Estimates, from a fitted model

compound | ML-estimated fundamental gap [eV]
Sr2ScInS5 | 2.81
CaMg₂MoSe₆ (calcium magnesium molybdenum selenide) | 1.51
NaTbZnTe3 | 1.57
Sr2.94InRhPb0.06O6 | 2.41
K3RhO3 | 1.20
NBr | 3.26
YAgGeS₄ | 2.61
Ba₄GaAgSe₆ (barium gallium silver selenide) | 2.31